Estimated by a model fitted to DFT

1. cubic Ag3PO4(110)/tetragonal InGaAs2(100) [zincblende (110)] interface: ML-estimated r2SCAN+rVV10 work of separation per unit area 1.09 J m-2
2. Pnma IrSi(011) on Fd-3m SrPd2(100): ML-estimated r2SCAN+rVV10 work of separation per unit area 2.84 J m-2